Surrogate-model predictions

Compound; Case; Theory; Remark; Result
zinc-blende GaAs; Mo-on-Ga substitution directly beside Fe on the Ga sublattice; ML-HSE06; shallow levels aren't counted; distance of the +1/0 level below the conduction band 0.91 eV
wurtzite GaN; nearest-neighbour configuration of an extra N atom between lattice sites and Cd occupying one Ga site; surrogate HSE06; shallow levels aren't counted; transition level below conduction band (0/-1) 0.54 eV
baddeleyite-type HfO2; Ni_Hf substitution paired with an O atom occupying a Hf site; surrogate HSE06; shallow levels aren't counted; ε(-5/-6) measured down from the conduction band edge 0.87 eV
corundum (aluminum(III) oxide); vanadium in an interstitial position next to a N-on-O substitution; ML-predicted HSE; shallow levels aren't counted; E_CBM - E(+2/+3) 7.39 eV
c-Si; Cr_i-K_i complex; surrogate HSE06; shallow levels aren't counted; +2/+1 level below the conduction band minimum 0.45 eV